SbSe2Sn [P21/m] by ML-r²SCAN+rVV10 => bulk modulus B 28.2 GPa